In place of calculations or measurements, all entries below give a machine-learned model's estimate of what the named method would yield. Some random noise has been added.

The pair dissociation energy (energy needed to split the neutral pair into isolated neutral defects) obtained with ML-predicted HSE06 for the 1NN complex of substitutional vanadium on the C site with one B atom in an interstitial position in C (Fd-3m) is 3.07 eV.
The short answer is that the ML-predicted HSE06 binding energy for the 1NN complex of a single Ag interstitial with interstitial Zn in zinc-blende InP (remark: all defects neutral) is 0.55 eV.
The ML-predicted HSE06 value of the pair binding energy (neutral charge states, negative if unbound) for HfSiO4 containing a single Co interstitial and one Au atom in place of a host Si atom as nearest neighbours is about 5.8 eV.
The binding energy that ML-predicted HSE06 assigns to one Na atom in place of a host Ga atom in the first coordination shell of one Ag atom in an interstitial position in InGaZnO4 (remark: all defects neutral) is 3.65 eV.
If you need the binding energy (energy released when two neutral defects form a neutral pair) for a pair of adjacent defects in anatase TiO2 comprising the Au_i defect and Br at a site normally held by O, ML-predicted HSE06 gives 1.8 eV.
If ML-predicted HSE06 is used for Cd at a site normally held by In in the first coordination shell of Sb substituting for O in bixbyite In2O3 (remark: all defects neutral), the resulting pair binding energy is 1.6 eV.
Property: binding energy (cost of moving the two defects far apart, all species neutral); system: the nearest-neighbour configuration of a single Mo interstitial and the Al-on-Hf substitution in hafnon, HfSiO4; ML-predicted HSE06 value: 6.2 eV.
In the case of a defect pair in bulk hexagonal BN with the Na_i defect next to Se substituting for N, the complex binding energy (sum of the two neutral formation energies minus that of the neutral pair) from ML-predicted HSE06 is 0.7 eV.
Modelling the nearest-neighbour pair of a single Ti interstitial and Zn occupying one Al site in wurtzite AlN with ML-predicted HSE06, one finds that the neutral-pair binding energy (positive when the pair is more stable than its separate neutral parts) is 5.52 eV.
Method: ML-predicted HSE06; property: pair dissociation energy (energy needed to split the neutral pair into isolated neutral defects); structure: a single S interstitial adjacent to Pd at an interstitial site in wurtzite BeO; value: 5.76 eV.
